{"formula": "hexagonal KHgOCl", "sg": "P63mc", "xc": "ML-r²SCAN + SOC", "conduction band spin-splitting energy [meV]": 0.0}